Learned estimates of DFT results for possibly hypothetical materials (not calculations).

When amorphous Ca0.6Ta0.4O1.6 on 1L MoS2 is calculated with ML-r2SCAN with hybrid band edges (remark: a learned potential made the glass; this method failed a lab check), the ΔE_c (Ca0.6Ta0.4O1.6 minus MoS2) is 3.10 eV.
We ran ML-r2SCAN with hybrid band edges on amorphous Y0.6Al0.4O1.09N0.27 on 4H-SiC (remark: a learned potential made the glass; this method failed a lab check) and found that its ΔE_c (Y0.6Al0.4O1.09N0.27 minus 4H-SiC) is 0.32 eV.
We ran ML-r2SCAN with hybrid band edges on amorphous P0.7Ga0.3O2.2 on Si (remark: a learned potential made the glass; this method failed a lab check) and found that its ΔE_c (P0.7Ga0.3O2.2 minus Si) is 2.88 eV.
When amorphous HfO1.71N0.19 on SiGe is calculated with ML-r2SCAN with hybrid band edges (remark: a learned potential made the glass; this method failed a lab check), the ΔE_c (Hf1O1.71N0.19 minus SiGe) is 1.81 eV.
We ran ML-r2SCAN with hybrid band edges on amorphous SiO1.45N0.36 on Ge (remark: a learned potential made the glass; this method failed a lab check) and found that its ΔE_c (Si1O1.45N0.36 minus Ge) is 3.97 eV.
When amorphous Zn0.9Ge0.1O0.67N0.29 on 4H-SiC is calculated with ML-r2SCAN with hybrid band edges (remark: a learned potential made the glass; this method failed a lab check), the ΔE_c (Zn0.9Ge0.1O0.67N0.29 minus 4H-SiC) is -1.66 eV.
When amorphous Ti0.8Ge0.2O2 on GaN is calculated with ML-r2SCAN with hybrid band edges (remark: a learned potential made the glass; this method failed a lab check), the ΔE_c (Ti0.8Ge0.2O2 minus GaN) is 0.91 eV.
We ran ML-r2SCAN with hybrid band edges on amorphous Zr0.6La0.4O1.54N0.17 on GaN (remark: a learned potential made the glass; this method failed a lab check) and found that its ΔE_c (Zr0.6La0.4O1.54N0.17 minus GaN) is 1.42 eV.
When amorphous Er2Mg2O5 on Ge is calculated with ML-r2SCAN with hybrid band edges (remark: a learned potential made the glass; this method failed a lab check; 4f levels left out), the ΔE_c (Er2Mg2O5 minus Ge) is 2.54 eV.
When amorphous Hf0.9Ti0.1O2 on Ge7Sn is calculated with ML-r2SCAN with hybrid band edges (remark: a learned potential made the glass; this method failed a lab check), the ΔE_c (Hf0.9Ti0.1O2 minus Ge7Sn) is 2.70 eV.
We ran ML-r2SCAN with hybrid band edges on amorphous Si0.7La0.3O1.35N0.34 on GaN (remark: a learned potential made the glass; this method failed a lab check) and found that its ΔE_c (Si0.7La0.3O1.35N0.34 minus GaN) is 2.79 eV.
When amorphous Mg0.6Zr0.4O1.4 on 1L WS2 is calculated with ML-r2SCAN with hybrid band edges (remark: a learned potential made the glass; this method failed a lab check), the ΔE_c (Mg0.6Zr0.4O1.4 minus WS2) is 2.57 eV.
When amorphous Sc0.9Sn0.1O1.55 on Si is calculated with ML-r2SCAN with hybrid band edges (remark: a learned potential made the glass; this method failed a lab check), the ΔE_c (Sc0.9Sn0.1O1.55 minus Si) is 1.35 eV.
When amorphous Ga0.7Zr0.3O1.65 on monolayer MoS2 is calculated with ML-r2SCAN with hybrid band edges (remark: a learned potential made the glass; this method failed a lab check), the ΔE_c (Ga0.7Zr0.3O1.65 minus MoS2) is 0.97 eV.
We ran ML-r2SCAN with hybrid band edges on amorphous ScO1.29N0.14 on Si3Ge (remark: a learned potential made the glass; this method failed a lab check) and found that its ΔE_c (Sc1O1.29N0.14 minus Si3Ge) is 1.69 eV.
We ran ML-r2SCAN with hybrid band edges on amorphous Ti0.6Be0.4O1.16N0.29 on GaN (remark: a learned potential made the glass; this method failed a lab check) and found that its ΔE_c (Ti0.6Be0.4O1.16N0.29 minus GaN) is 0.45 eV.
We ran ML-r2SCAN with hybrid band edges on amorphous Dy0.8La0.2O1.5 on GaN (remark: a learned potential made the glass; this method failed a lab check; 4f levels left out) and found that its ΔE_c (Dy0.8La0.2O1.5 minus GaN) is 1.39 eV.
When amorphous Al0.7Sr0.3O1.2N0.3 on 4H-SiC is calculated with ML-r2SCAN with hybrid band edges (remark: a learned potential made the glass; this method failed a lab check), the ΔE_c (Al0.7Sr0.3O1.2N0.3 minus 4H-SiC) is 0.63 eV.
We ran ML-r2SCAN with hybrid band edges on amorphous Nb0.9Sr0.1O1.43N0.61 on GaN (remark: a learned potential made the glass; this method failed a lab check) and found that its ΔE_c (Nb0.9Sr0.1O1.43N0.61 minus GaN) is 0.34 eV.
When amorphous Al0.5Ca0.5O0.91N0.23 on 4H-SiC is calculated with ML-r2SCAN with hybrid band edges (remark: a learned potential made the glass; this method failed a lab check), the ΔE_c (Al0.5Ca0.5O0.91N0.23 minus 4H-SiC) is 0.15 eV.
We ran ML-r2SCAN with hybrid band edges on amorphous Ho0.7Al0.3O1.5 on 4H-SiC (remark: a learned potential made the glass; this method failed a lab check; 4f levels left out) and found that its ΔE_c (Ho0.7Al0.3O1.5 minus 4H-SiC) is 0.39 eV.
When amorphous Hf0.7Ti0.3O1.45N0.36 on 1L WS2 is calculated with ML-r2SCAN with hybrid band edges (remark: a learned potential made the glass; this method failed a lab check), the ΔE_c (Hf0.7Ti0.3O1.45N0.36 minus WS2) is 0.93 eV.
When amorphous Hf0.8Mg0.2O1.1N0.47 on Ga2AsSb is calculated with ML-r2SCAN with hybrid band edges (remark: a learned potential made the glass; this method failed a lab check), the ΔE_c (Hf0.8Mg0.2O1.1N0.47 minus Ga2AsSb) is 2.01 eV.
When amorphous Hf0.9Y0.1O1.95 on Si is calculated with ML-r2SCAN with hybrid band edges (remark: a learned potential made the glass; this method failed a lab check), the ΔE_c (Hf0.9Y0.1O1.95 minus Si) is 1.55 eV.
We ran ML-r2SCAN with hybrid band edges on amorphous DyO1.09N0.27 on 4H-SiC (remark: a learned potential made the glass; this method failed a lab check; 4f levels left out) and found that its ΔE_c (Dy1O1.09N0.27 minus 4H-SiC) is -0.30 eV.
We ran ML-r2SCAN with hybrid band edges on amorphous La0.5Zn0.5O0.91N0.23 on Si3Ge (remark: a learned potential made the glass; this method failed a lab check) and found that its ΔE_c (La0.5Zn0.5O0.91N0.23 minus Si3Ge) is 0.91 eV.
When amorphous Sc0.9Dy0.1O1.5 on GaN is calculated with ML-r2SCAN with hybrid band edges (remark: a learned potential made the glass; this method failed a lab check; 4f levels left out), the ΔE_c (Sc0.9Dy0.1O1.5 minus GaN) is 1.65 eV.
We ran ML-r2SCAN with hybrid band edges on amorphous Ta0.9Zr0.1O2.45 on Si3Ge (remark: a learned potential made the glass; this method failed a lab check) and found that its ΔE_c (Ta0.9Zr0.1O2.45 minus Si3Ge) is 0.83 eV.
When amorphous B2Ca2O5 on Ge is calculated with ML-r2SCAN with hybrid band edges (remark: a learned potential made the glass; this method failed a lab check), the ΔE_c (B2Ca2O5 minus Ge) is 3.41 eV.
When amorphous Ga0.7B0.3O0.91N0.39 on InAlAs2 is calculated with ML-r2SCAN with hybrid band edges (remark: a learned potential made the glass; this method failed a lab check), the ΔE_c (Ga0.7B0.3O0.91N0.39 minus InAlAs2) is 0.46 eV.
We ran ML-r2SCAN with hybrid band edges on amorphous TiO2 on 1L MoSe2 (remark: a learned potential made the glass; this method failed a lab check) and found that its ΔE_c (TiO2 minus MoSe2) is -0.04 eV.
When amorphous Al0.8Nd0.2O1.5 on GaSb is calculated with ML-r2SCAN with hybrid band edges (remark: a learned potential made the glass; this method failed a lab check; 4f levels left out), the ΔE_c (Al0.8Nd0.2O1.5 minus GaSb) is 2.41 eV.